Machine-learning estimates, not calculations

ML-estimated r2SCAN meta-GGA run on Ge [Fd-3m], Co migration by the vacancy mechanism, diamond-cubic, on Ge's site, paired with a vacancy of Ge, charge +2 finished: migration barrier = 1.08 eV
ML-estimated HSE06 hybrid DFT run on cubic BAs [F-43m], Cl_As–C_i complex (remark: shallow levels aren't counted) finished: (+1/0) thermodynamic transition level above the valence band edge = 1 eV
ML-HSE06 hybrid DFT run on alpha-quartz SiO2 [P3221], Sr_Si–Be_i complex (remark: shallow levels aren't counted) finished: (+1/0) thermodynamic transition level above the valence band edge = 2.98 eV
ML-r2SCAN meta-GGA run on wurtzite GaN, Ga-vacancy-assisted migration of Ga-site Zr, q=-2 finished: migration barrier = 2.38 eV